Estimates, from a fitted model

Columns: ML-estimated fusion temperature [K]; ML-estimated formation energy [eV/at.]; ML-estimated room-temperature thermal conductivity [W m⁻¹ K⁻¹]; ML-estimated modulus of rigidity [GPa]
KH4Cl5: 281 -1.0 1.39 5.0
Rh2As: 1699 -0.47 42.3 71
MnGe2O6: 1464 -1.9 12.6 120
MnAl2Si2: 1291 -0.23 18.3 80
HoHO2: 1674 -2.9 3.54 54
ZrLi8S6: 1413 -1.6 2.45 31
AgSe3: 628 -0.01 0.488 12
Rh2Se3O12: 949 -0.75 6.4 37
Dy2CsBr7: 993 -2.2 0.478 7.1
Cr3Ga2Cd4O16: 1167 -1.7 2.19 27
Ni2Nb: 1704 -0.23 49.5 78
PtPd22: 1773 -0.02 65 49
Ti2H: 1545 -0.27 24.7 61
Yb3Ta16Mo2: 2261 -0.03 13.0 63
Tl2SnGd2Se6: 1201 -1.2 0.58 18
WTbCs5I12: 855 -1.3 0.380 5.4
orthorhombic CsSeFO [No. 62]: 610 -1.7 0.69 8
Al2Ga: 624 -0.04 136 27
Sn3Dy2Na8O13: 1770 -2.3 2.88 52
MgAs2: 1026 -0.41 3.98 20
Cs2Se: 919 -1.3 0.78 5.8
MgLi2Si5O12: 1400 -3.1 2.87 48
PTm: 2935 -1.7 9.8 66
CeCs3I6: 915 -1.8 0.481 5.2